Predictions of a model fitted to DFT.

ML-r²SCAN gives Al2CuIr2NiZr2(211) surface (P-4m2) a surface formation energy of 1.94 J m-2.

ML-r²SCAN predicts that YMgAuO3 (P3) has a formation energy of -2.52 eV/atom.